Surrogate-model predictions

P63/mmc Ru(0001)/P63mc BeO(0001)A interface by ML-predicted r2SCAN+rVV10 (remark: this method failed a lab check: work of separation) → ideal work of separation 1.76 J m⁻²
P63/mmc Ti2InN(0001)/Fddd TiSi2(001) interface by ML-predicted r2SCAN+rVV10 → ideal work of separation 4.33 J m⁻²
Fm-3m ScB12(110) on Fm-3m VH2(111) by ML-predicted r2SCAN+rVV10 → ideal work of separation 2.78 J m⁻²
Fd-3m LaNi2(111)/R-3m Bi3Se4(0001) interface by ML-predicted r2SCAN+rVV10 → ideal work of separation 2.13 J m⁻²
P-3m1 TiSe2(0001)/Pa-3 SrN2O6(111) interface by ML-predicted r2SCAN+rVV10 (remark: this method failed a lab check: work of separation) → ideal work of separation 0.16 J m⁻²
P63/mcm Sc5Si3(0001)/Fm-3m Rh(111) interface by ML-predicted r2SCAN+rVV10 → ideal work of separation 4.47 J m⁻²
Fm-3m Ag(110) on Fm-3m TaC(100) by ML-predicted r2SCAN+rVV10 → ideal work of separation 1.58 J m⁻²
F-43m ScAuSn(100)/P41212 TeO2(101) interface by ML-predicted r2SCAN+rVV10 → ideal work of separation 1.61 J m⁻²
Fm-3m CoSi2(110)/P-3m1 ZrSe2(0001) interface by ML-predicted r2SCAN+rVV10 (remark: this method failed a lab check: work of separation) → ideal work of separation 0.57 J m⁻²
P6422 TaSi2(0001)/Fm-3m Ag(111) interface by ML-predicted r2SCAN+rVV10 → ideal work of separation 2.5 J m⁻²
Li-terminated LiAlO2(101) covered by Zn(0001) by ML-predicted r2SCAN+rVV10 (remark: this method failed a lab check: a work of adhesion's change between two substrates) → ideal work of separation 0.6 J m⁻²
Sr-terminated SrSnO3(010) covered by Au(001) by ML-predicted r2SCAN+rVV10 (remark: this method failed a lab check: a work of adhesion's change between two substrates) → ideal work of separation 0.96 J m⁻²